Output of a DFT surrogate for real and hypothetical materials:

According to ML-r2SCAN shifted to the HSE06 gap, Ba7HfN6 in Pbcn has a direct absorption onset at α = 1 μm⁻¹ of 2.19 eV. According to ML-r2SCAN+U, the (011) facet of WNiLaLiO₆ in P2₁/m has a mean of the two principal surface stresses (tension positive) of -0.25 N/m.